Properties predicted by machine learning for possibly hypothetical materials

Task: estimate the ML-r2SCAN+rVV10 result for P6/mmm LaZn5(10-10) on F-43m TbNiSb(100).
Answer: interfacial dipole energy 0.34 eV

Task: estimate the ML-r2SCAN+rVV10 result for rhombohedral BiFeO3 (11-20) on rhombohedral CdCN2 (01-12).
Answer: interfacial dipole energy 0.67 eV

Q: What does ML-r2SCAN+rVV10 give for monoclinic BiScO3 (010) on cubic Ge (110), lattice match 2?
A: The interfacial dipole energy is -0.56 eV.

Task: estimate the ML-r2SCAN+rVV10 result for cubic PbSe (111) on cubic ZnAl2O4 (100).
Answer: interfacial dipole energy -1.33 eV